Machine-learning estimates, not calculations

## TiAl(101) on top of SnO₂(101) (rutile structure)
ML-predicted r2SCAN+rVV10 results
remark: this method failed a lab check: a work of adhesion's change between two substrates
W_sep: 4.56 J m⁻²

## cubic PbSe(111) on an orthorhombic Y₃TaO₇(110) substrate
ML-predicted r2SCAN+rVV10 results
W_sep: 0.47 J m⁻²

## orthorhombic SrSn(010) on a rhombohedral Ca₂AsI(101̄1) substrate
ML-predicted r2SCAN+rVV10 results
remark: this method failed a lab check: work of separation
W_sep: 0.44 J m⁻²

## cubic Sc₃InN(100) on a cubic SrTl(100) substrate
ML-predicted r2SCAN+rVV10 results
W_sep: 1.88 J m⁻²

## β-W(111) on a cubic Nb₃Ge(111) substrate
ML-predicted r2SCAN+rVV10 results
W_sep: 6.06 J m⁻²

## tetragonal Cr₅B₃(001) on a cubic BaSe(100) substrate
ML-predicted r2SCAN+rVV10 results
remark: this method failed a lab check: work of separation
W_sep: 1.59 J m⁻²

## CsCl-type NdHg(110) on a hexagonal Mg(101̄0) substrate
ML-predicted r2SCAN+rVV10 results
W_sep: 1.56 J m⁻²

## cubic YB₆(110) on a cubic ScPt(110) substrate
ML-predicted r2SCAN+rVV10 results
W_sep: 3.17 J m⁻²

## Pm-3m CuAu3(110) on Cmcm TiSi2(010)
ML-predicted r2SCAN+rVV10 results
W_sep: 2.91 J m⁻²

## tetragonal LaOCl(001) on a rhombohedral Sb₂TeSe₂(0001) substrate
ML-predicted r2SCAN+rVV10 results
W_sep: 0.22 J m⁻²

## cubic ZrB₁₂(110) on a hexagonal SrPd₅(101̄0) substrate
ML-predicted r2SCAN+rVV10 results
W_sep: 3.67 J m⁻²

## P63/mmc Mg(0001) on Im-3m Ta(110)
ML-predicted r2SCAN+rVV10 results
W_sep: 2.8 J m⁻²

## orthorhombic OsAs₂(101) on a SnSe(010) [Cmcm] substrate
ML-predicted r2SCAN+rVV10 results
W_sep: 1.3 J m⁻²

## hexagonal MgB₂(101̄0) on a tetragonal KAlF₄(102) substrate
ML-predicted r2SCAN+rVV10 results
remark: this method failed a lab check: work of separation
W_sep: 0.61 J m⁻²

## R-3m RbTbSe2(10-11) on P-3m1 MgBr2(0001)
ML-predicted r2SCAN+rVV10 results
W_sep: 0.17 J m⁻²

## Fd-3m MgAl2O4(100) on Fm-3m LiI(100)
ML-predicted r2SCAN+rVV10 results
W_sep: 1.16 J m⁻²

## tetragonal YSi₂(001) on a L10 MnPt(001) substrate
ML-predicted r2SCAN+rVV10 results
W_sep: 4.25 J m⁻²

## cubic K₂O(110) on a monoclinic As₂Se₃(010) substrate
ML-predicted r2SCAN+rVV10 results
W_sep: 0.55 J m⁻²

## I4/m Zr5Te4(110) on Pnma MoO3(100)
ML-predicted r2SCAN+rVV10 results
remark: this method failed a lab check: work of separation
W_sep: 1.24 J m⁻²

## hexagonal GaN(112̄0) on a cubic ZnSe(110) substrate
ML-predicted r2SCAN+rVV10 results
W_sep: 0.79 J m⁻²

## I4/mcm Fe2B(101) on P63/mmc Ti2GaN(0001)
ML-predicted r2SCAN+rVV10 results
W_sep: 5.24 J m⁻²

## cubic TaIr₃(111) on a cubic SiC₂N₄(111) substrate
ML-predicted r2SCAN+rVV10 results
remark: this method failed a lab check: work of separation
W_sep: 1.66 J m⁻²

## Pm-3m YZn(110) on I-42d SiO2(100)
ML-predicted r2SCAN+rVV10 results
remark: this method failed a lab check: work of separation
W_sep: 2.81 J m⁻²

## hexagonal WC(101̄0) on a cubic C(110) substrate
ML-predicted r2SCAN+rVV10 results
remark: this method failed a lab check: work of separation
W_sep: 3.69 J m⁻²